| formula | symmetry | system | method | remark | result |
|---|---|---|---|---|---|
| 4H-SiC covered by a-Ho0.7Mg0.3O1.35 | - | - | ML-r2SCAN with hybrid band edges | a learned potential made the glass; this method failed a lab check; 4f levels left out | conduction band offset (Ho0.7Mg0.3O1.35 minus 4H-SiC) -0.09 eV |
| FrAlH4 | I4_1/amd, no. 141 | - | ML-DFT (r2SCAN) | - | electron effective mass 0.58 m_0 |
| Y12Sc4Te2C4S9 | P2/c, no. 13 | - | ML-DFT (r2SCAN) | - | estimated E_g 0.00 eV |
| Li2AgThCl6 | C2/m, no. 12 | - | ML-r2SCAN+U+rVV10 | - | formation energy per atom -1.94 eV atom⁻¹ |
| junction between In0.6875Ga0.3125As0.6875P0.3125 and AlSb0.0625P0.9375 on GaAs(001) | - | - | ML-HSE06+SOC | this method failed a lab check | ΔE_c (AlP0.9375Sb0.0625 relative to In0.6875Ga0.3125As0.6875P0.3125) 0.10 eV |
| Zr2Si on top of GaSb(001) | - | - | ML-r2SCAN with HSE06 band edges | this method failed a lab check | φ_Bn 0.42 eV |
| Cd2SnSiAs4 | I-4, no. 82 | Sb(Sn) | ML-r2SCAN+rVV10 with HSE06 band edges | further charges may be stable | acceptor ionization energy (0/−1) 1.19 eV |
| GeAsSe | C2/m, no. 12 | P(Se), at the chemical potential limit most favorable to the defect | ML-r2SCAN+rVV10 with HSE06 band edges | further charges may be stable | midgap formation energy 0.82 eV |
| melt-quenched amorphous Ta0.85Zn0.15Ox | - | - | ML-r2SCAN with HSE06's shift | a learned potential made the glass; this method failed a lab check | estimated band gap energy by the Tauc method 4.68 eV |
| Ca2MoN3 | Cmce | (010) surface | ML-DFT (r2SCAN) | - | energy of oxygen adsorption with the regularized-restored SCAN (r²SCAN) functional -0.81 eV |
| Pd(111) in contact with Al2O3(11−20) (corundum type) | - | - | ML-r2SCAN+rVV10 with HSE06 band edges | - | φ_Bn 3.81 eV |
| Ag2Cu | Fddd, no. 70 | - | ML-DFT (r2SCAN) | - | ρ(300 K) 2.60 uOhm cm |
| FrSrBiO3 | P213 | - | ML-DFT (r2SCAN) | - | modulus of rigidity 10.7 GPa |
| bismuth antimonate (BiSbO4) | C2/c, no. 15 | Zr(Sb) | ML-DD-RSH-CAM | further charges may be stable | ε(+1/0) − E_v 1.03 eV |
| cubic VTc(100) contact on hexagonal BeO(10-10) | - | - | ML-r2SCAN+rVV10 with HSE06 band edges | this method failed a lab check | φ_Bn 4.63 eV |
| a-AlScOxNy (Al:Sc = 73:27, O:N = 80:20) | - | - | an ML model of a learned potential | - | mass density (ρ) 3.23 g/cm^3 |
| orthorhombic AlInN2(100) [wurtzite (11-20)] on tetragonal CaMoO4(101) | - | - | ML-r2SCAN+rVV10 | this method failed a lab check | ideal work of separation 1.14 J/m² |
| octalithium silicate (Li8SiO6) | P6_3cm, no. 185 | (11-20) facet, from the bulk band edges | ML-hybrid DFT (HSE06) | - | ionization potential 5.88 eV |
| ErWO4Cl | C2/m, no. 12 | Cl vacancy migration, ion charge: 2, path: the easiest | ML-HSE06 on a learned potential's paths | - | diffusion barrier 1.13 eV |
| CaPb3 on Si(110) | - | - | ML-DFT (r2SCAN) | - | interface energy 0.65 J/m² |
| TiO2(110) (P4_2/mnm) with a rhombohedral RhF3(01-12) overlayer | - | - | ML-r2SCAN+rVV10 with HSE06 band edges | - | ΔE_v (RhF3 relative to TiO2) 0.20 eV |
| HfZnGa2(101) | P4/mmm, no. 123 | - | ML-r2SCAN+rVV10 | - | γ_surf 1.73 J/m² |
| C11H18N2O3S2 | P-1, no. 2 | - | ML-DFT (r2SCAN) | - | average lattice thermal conductivity κ_L at 300 K without isotope scattering (Boltzmann transport equation, r2SCAN) 1.28 W/m·K |
| amorphous Al0.9Nb0.1O1.6 on monolayer MoTe2 | - | - | ML-r2SCAN with hybrid band edges | a learned potential made the glass; this method failed a lab check | conduction band offset (Al0.9Nb0.1O1.6 minus MoTe2) 1.18 eV |